Please note that all values here are machine-learned estimates of the indicated method's results, not actual calculations or measurements. Some random noise has been added.

Q: What is the surrogate HSE06 pairwise binding energy for a defect pair in SiC (P63mc) with one Pt atom in place of a host Si atom next to the Ta_i defect (remark: all defects neutral)? A: about 4.86 eV.
Density functional theory with surrogate HSE06 puts the pair binding energy (neutral charge states, negative if unbound) for one H atom in an interstitial position adjacent to a single Sc atom replacing Cu in Cu2O (Pn-3m) at 1.6 eV.
Result for the first-neighbour pair formed by substitutional P on the As site and Sc at a site normally held by Ga in InGaAs2, surrogate HSE06 level, neutral binding energy (referenced to the two isolated neutral defects, positive if pairing is favoured): 0.43 eV.
For an interstitial F atom immediately neighbouring an extra Ag atom between lattice sites in GaSb (remark: all defects neutral), surrogate HSE06 gives the pair binding energy as 1.3 eV.
According to surrogate HSE06, the pair binding energy for a pair of adjacent defects in Y2O3 comprising P occupying one Y site and one P atom in place of a host Y atom (remark: all defects neutral) equals 1.4 eV.
At the surrogate HSE06 level, the pair dissociation energy (energy needed to split the neutral pair into isolated neutral defects) for an extra Ti atom on the monolayer in the first coordination shell of Bi at a site normally held by Se in monolayer WSe2 is 0.56 eV.
We consider the Br_As substitutional defect as a nearest neighbour of Al at a site normally held by Ga in In0.5Ga0.5As, with In and Ga in alternate (001) planes (the real alloy is mostly random), for which the surrogate HSE06 neutral-state binding energy is 0.2 eV.
Surrogate HSE06 predicts the pair binding strength (energy by which the neutral pair lies below its separate neutral constituents) for Cu2O containing an empty Cu lattice site and the vanadium interstitial as nearest neighbours to be 2.5 eV.
Turning to an extra Hf atom between lattice sites in the first coordination shell of P substituting for Si in SiC (P63mc), the surrogate HSE06 binding energy (cost of moving the two defects far apart, all species neutral) amounts to about 1.2 eV.
System: the nearest-neighbour configuration of the Ta_i defect and the Co_i defect in monoclinic ZrO2 (remark: all defects neutral); functional: surrogate HSE06; pair binding energy: about 0.13 eV.
The value we adopt for the surrogate HSE06 complex binding energy (sum of the two neutral formation energies minus that of the neutral pair) of Co at a site normally held by Hf directly beside a single Be atom replacing Zr in HfZrO4 is 0.49 eV.
For reference, the surrogate HSE06 pair binding energy (energy of the isolated neutral defects minus that of the neutral pair) for a single B atom replacing Ce adjacent to interstitial Cr in fluorite CeO2 is 3.3 eV.
For a system consisting of an empty Se lattice site in monolayer WSe2 after capturing the Mn adatom, the surrogate HSE06 neutral complex binding energy is 2.67 eV.
Property: binding energy (neutral pair relative to its separate neutral parts, positive if bound); system: Nb substituting for Hf paired with an extra Cr atom between lattice sites at nearest-neighbour distance in monoclinic HfO2; surrogate HSE06 value: 1.3 eV.
At the surrogate HSE06 level, the association energy (energy released on pairing, with all species neutral) for one Mn atom in an interstitial position and O at an interstitial site on neighbouring sites in rutile GeO2 is 2.6 eV.
